Estimates only: a machine-learned model predicted what each named method would give, and no value below is a calculation or measurement. Some random noise has been added.

The binding energy (positive if they attract) (between neutral defects) for Cr(Si)-Sr(Ge) in zinc-blende Si₀.₅Ge₀.₅ (F-43m, an ordered alloy), according to estimated HSE06, is about 2.2 eV.
Estimated binding energy Eb (energy cost of separating the pair) for neutral pair from neutral constituents for As on O's site next to interstitial Al in Si2N2O (Cmc21) (estimated HSE06): 5.2 eV.
The relaxed separation energy per unit area that estimated r²SCAN+rVV10 assigns to the Nb (110)/HfO₂ (101) (tetragonal zirconia structure) boundary decorated with 1.5 N atoms per square nanometre (remark: this method failed a lab check: a work of adhesion's change between two substrates) is 1.9 J m-2.
For the v(Zn)–S(i) pair in cubic zinc sulfide, we find the estimated HSE06 Eb (positive means attraction) for neutral defects to be 2.93 eV.
In estimated HSE06, the binding energy (positive if they attract) (between neutral defects) associated with the O_As-Liᵢ complex in zinc-blende aluminium arsenide (F4̄3m, #216) is 0.5 eV.
The film-substrate work of separation (including relaxation, with the impurity remaining on the surface where it is more stable) obtained with estimated r²SCAN+rVV10 for Ag (001) deposited over 1.4e15 atoms/cm² of Al on VC (001) (rock salt structure) (remark: this method has passed no lab check, and failed one on pairs that react) is 2.31 J m-2.
When a vacancy of Si next to W on Si's site in zinc-blende SiGe (F-43m, an ordered alloy) is treated with estimated HSE06, the E_b for neutral pair from neutral constituents (positive means attraction) is 2.0 eV.
The segregation energy (energy change on moving the dopant from inside the semiconductor to its most stable interface site) obtained with estimated r²SCAN for a single Zr interstitial where Pt₂Ge (Fe2P type) meets Ge (111) (remark: an idealized interface) is -3.5 eV.
With the estimated HSE06 functional, the binding energy of the complex (neutral defects, energy cost of separating the pair) for Sb on Ga's site next to interstitial Ta in InGaZnO4 (P2/m, an ordered alloy) works out to about 0.3 eV.
Turning to a pair made of substitutional N on the F site and substitutional Ag on the Ca site in cubic CaF$_{2}$, the estimated HSE06 binding energy E$_{b}$ (isolated defects minus complex) for neutral pair from neutral constituents amounts to 1.66 eV.
The binding energy (positive if they attract) (between neutral defects) obtained with estimated HSE06 for Hf in an interstitial position adjacent to vanadium in an interstitial position in silicon (Si) is 1.0 eV.
Estimated solute segregation energy (energy with the dopant at its preferred interface site less that with it in the semiconductor) for BaSi on Si (100) with Bi occupying one Si site at the interface (remark: an idealized interface) (estimated r²SCAN): -2.39 eV.
Applied to the Sb (0001)/TaN-ended Ta₂N (1̄21̄1) (ε-Fe2N structure) stack with H at a coverage of 1.14 ML between the layers (remark: not checked against measurements), estimated r²SCAN gives the relaxed film-substrate work of separation as 0.52 J m-2.
Question: For Sb (0001) on W₂C (111) (ζ-Fe2N structure) with 3.4 Ti atoms per square nanometre between them (remark: this method has passed no lab check, and failed one on pairs that react), what is the work of separation (relaxed separated slabs minus the joined interface, per unit area, with the impurity on its preferred side) in estimated r²SCAN+rVV10? Answer: 2.29 J m-2.
